As a reference point, ZrAsTe has an ML-estimated lattice thermal conductivity of 9.4 W/(m K).
# ML-estimated atomic volume of GaNaSi3S8: 23 Å³
Answer: the room-temperature ML-estimated fusion temperature of Be2Cs3I4Br3 is 621 kelvin.
YCsSiS4 is characterized by a room-temperature ML-estimated band gap energy of 3.72 eV.
ML-estimated band gap energy [TiN0.98O0.02F] = 2.74 eV
Chapter 3 focuses on Ge0.4Ti0.6O2, with an ML-estimated band-gap energy of 3.27 eV.
GeHAs features an ML-estimated energy gap of 1.21 electron-volts.
Here, Cu2H13Pb5I3P2 has an ML-estimated volume per atom of 18.1 Å³ per atom.